Within ML-r2SCAN+rVV10, a tetragonal FeCoPd6(110) slab (space group #123) is found to have a surface formation energy of 2.15 J/m².
a cubic Os3Sn7(110) slab (space group #229) was studied in ML-DFT (r2SCAN), where its surface formation energy equals 1.16 J/m².
Within ML-DFT (r2SCAN), an orthorhombic HfTiNi(331) slab (space group #63) is found to have a surface formation energy of 2.16 J/m².
The (11-28) surface of Cs2O (space group P63/mmc) was studied in ML-r2SCAN+rVV10, where its surface formation energy equals 0.21 J/m².